Q: What does ML-HSE06 give for tetragonal SrCaCl2F2 (space group P4/nmm)?
A: The optical dielectric constant is 2.75.

Task: estimate the ML-r2SCAN result for orthorhombic Ba3La2Sb4 (space group Cmc2_1).
Answer: electronic part of the relative permittivity at the r²SCAN level 10.9

Task: estimate the ML-r2SCAN result for trigonal TlCoF4 (space group P321).
Answer: electronic part of the relative permittivity at the r²SCAN level 3.34

Task: estimate the ML-HSE06 result for NZP-type RbHf2(PO4)3.
Answer: optical dielectric constant 2.68

Q: What does ML-HSE06 give for Tm2S3 (space group Pnma)?
A: The optical dielectric constant is 6.85.

Task: estimate the ML-HSE06 result for monoclinic K2CuMn2HS4 (space group C2/m).
Answer: optical dielectric constant 4.27

Task: estimate the ML-r²SCAN and r²SCAN+rVV10 result for monoclinic MgAl2Bi3As3Se13 (space group Pm).
Answer: optical dielectric constant 10.6

Task: estimate the ML-HSE06 result for NH4AgMoS4 (space group I-4).
Answer: optical dielectric constant 5.22

Task: estimate the ML-HSE06 result for monoclinic YbLu2In3F18 (space group P2_1/m).
Answer: optical dielectric constant 2.26

Q: What does ML-r2SCAN give for rhombohedral sodium antimonate (space group R-3)?
A: The electronic part of the relative permittivity at the r²SCAN level is 3.08.

Q: What does ML-r2SCAN give for orthorhombic NaTiInS7 (space group Cmme)?
A: The optical dielectric constant is 6.67.

Q: What does ML-r²SCAN+U and HSE06 give for orthorhombic magnesium orthovanadate (space group C222_1)?
A: The optical dielectric constant is 3.43.

Q: What does ML-r2SCAN give for Al2SiTe (space group P-4m2)?
A: The electronic part of the relative permittivity at the r²SCAN level is 9.9.

Q: What does ML-HSE06 give for RbGa2TaO6 (space group I41/a)?
A: The optical dielectric constant is 3.02.

Q: What does ML-r2SCAN give for trigonal MgBe3TeSe3 (space group P3m1)?
A: The electronic part of the relative permittivity at the r²SCAN level is 5.53.

Task: estimate the ML-r²SCAN and r²SCAN+rVV10 result for InAlS3 (space group Cmc21).
Answer: optical dielectric constant 5.67